Estimated by a model fitted to DFT

Q: What does ML-predicted r2SCAN+rVV10 give for KTaO₃ (110) (cubic perovskite structure) with an Al₃Sc (111) overlayer (remark: this method failed a lab check: a work of adhesion's change between two substrates)?
A: The interfacial cleavage energy is 1.18 J/m2.

Task: estimate the ML-predicted r2SCAN+rVV10 result for Fm-3m CaF2(110) on P-4m2 Si3Ge(112) [diamond structure (110)].
Answer: work of separation (WoS) 1.01 J/m2

Q: What does ML-predicted r2SCAN+rVV10 give for Nb₅N₆ (0001) (P6₃/mcm) on Ti₆O (0001) (P3̄1c)?
A: The work of separation (WoS) is 4.86 J/m2.

Q: What does ML-predicted r2SCAN+rVV10 give for P63/mmc Mg(0001) on R-3m PtTe(0001)?
A: The work of separation (WoS) is 0.9 J/m2.

Q: What does ML-predicted r2SCAN+rVV10 give for LaBi (100) (Fm3̄m) on GaN (100) (F4̄3m) (remark: this method failed a lab check: work of separation)?
A: The work of separation (WoS) is 2.84 J/m2.

Task: estimate the ML-predicted r2SCAN+rVV10 result for La₂O₂Te (103) (I4/mmm) on CdS (110) (F4̄3m).
Answer: work of separation (WoS) 0.68 J/m2

Q: What does ML-predicted r2SCAN+rVV10 give for LaCu₂ (101̄1) (P6/mmm) on LaRhO₃ (001) (Pnma) (remark: this method failed a lab check: work of separation)?
A: The work of separation (WoS) is 3 J/m2.

Q: What does ML-predicted r2SCAN+rVV10 give for CoSn (101̄0) (P6/mmm) on Ru₂Si (001) (Pnma)?
A: The work of separation (WoS) is 4.49 J/m2.

Q: What does ML-predicted r2SCAN+rVV10 give for GeTe (100) (Fm3̄m) on CsPbF₃ (100) (Pm3̄m)?
A: The work of separation (WoS) is 0.31 J/m2.

Task: estimate the ML-predicted r2SCAN+rVV10 result for Pmmn Cu3Sn(001) on I4/mcm CoSn2(110).
Answer: work of separation (WoS) 2.01 J/m2

Task: estimate the ML-predicted r2SCAN+rVV10 result for Im-3m Nb(110) on Fd-3m Ca2Ta2O7(100) (remark: this method failed a lab check: work of separation).
Answer: work of separation (WoS) 1.42 J/m2

Task: estimate the ML-predicted r2SCAN+rVV10 result for Y₂BiO₂ (001) (I4/mmm) on InSb (110) (F4̄3m) (remark: this method failed a lab check: work of separation).
Answer: work of separation (WoS) 1.85 J/m2